Machine-learning estimates, not calculations

{"compound": "In2O3", "space_group": "Ia-3", "system": "C migration by the interstitial mechanism, bixbyite, charge +4", "method": "ML-estimated DFT-HSE06", "migration barrier [eV]": 1.79}